A fitted model's guesses for real and hypothetical materials (not calculations):

[ML-r2SCAN] Ru3Mo2B4 in P21/c: unscreened plasma frequency = 3.22 eV
[ML-r2SCAN] Al5Ag3Sc2 in Ibam: unscreened plasma frequency = 3.62 eV
[ML-r2SCAN] Ga3AgPd4La2 in P-4m2: unscreened plasma frequency = 4.18 eV
[ML-r2SCAN+rVV10] Bi4Zn3Ca2 in Cmce: unscreened plasma frequency = 3.51 eV
[ML-r2SCAN+rVV10] RuSn2Se6 in I4/mmm: unscreened plasma frequency = 1.95 eV
[ML-r2SCAN] La2B4C in Immm: unscreened plasma frequency = 3.79 eV
[ML-r2SCAN] Dy2RuB6 in Pbam: unscreened plasma frequency = 1.55 eV
[ML-r2SCAN] Zr5AgLa2 in Cmcm: unscreened plasma frequency = 2.36 eV